Properties predicted by machine learning for known or invented materials:

Formula & Symmetry & Case & Functional & Remark & Transition level above valence band (0/-1) [eV] \\
\hline
AlCdSbTe & #160 & antimony-on-tellurium antisite defect & ML-HSE06 & further charges may be stable & 0.22 \\
CaGd2Te4 & I-42d & S on Ca's site & ML-DD-RSH-CAM & further charges may be stable & 0.66 \\
As3In5Se3 & #25 & selenium-on-indium antisite defect & ML-DD-RSH-CAM & further charges may be stable & 0.59 \\
potassium copper hafnium selenide (KCuHfSe3) & #11 & arsenic replacing copper & ML-HSE06 & further charges may be stable & 1.19 \\
S4Te2W3 & #187 & tellurium-on-tungsten antisite defect & ML-DD-RSH-CAM & further charges may be stable & 0.76 \\
AlF3 & Cmcm & Mn on Al's site & ML-HSE06 & further charges may be stable & 5.33 \\
ordered HfPtSn0.5Si0.5 & #6 & missing platinum atom & ML-HSE06 & further charges may be stable & 1.12 \\
lanthanum bismuth sulfide (La3BiS3) & #161 & bismuth-on-sulfur antisite defect & ML-r2SCAN with HSE06 band edges & further charges may be stable & 0.07 \\
scandium tin sulfide (Sc2SnS4) & #62 & chlorine replacing sulfur & ML-r2SCAN+rVV10 with HSE06 band edges & further charges may be stable & 1.83 \\
K2ZnSb(SH)S3 & P-1 & N on S's site & ML-HSE06 & further charges may be stable & 1.41 \\
indium tin oxide (In4Sn3O12) & #1 & indium-on-tin antisite defect & ML-r2SCAN with HSE06 band edges & further charges may be stable & 1.02 \\
lanthanum hydroxide oxide & #11 & missing hydrogen atom & ML-HSE06 & further charges may be stable & 1.49 \\
gallium sesquiselenide & #9 & chromium replacing gallium & ML-r2SCAN with HSE06 band edges & further charges may be stable & 1.13 \\
cadmium monosulfide & #186 & phosphorus replacing sulfur & ML-r2SCAN+rVV10 with HSE06 band edges & further charges may be stable & 0.92 \\
stannite-type CuGaS4Zn2 & - & magnesium replacing gallium & ML-r2SCAN with HSE06 band edges & further charges may be stable & 0.25 \\
Ag2GeSe4Zn & #31 & missing silver atom & ML-r2SCAN with HSE06 band edges & further charges may be stable & 0.06 \\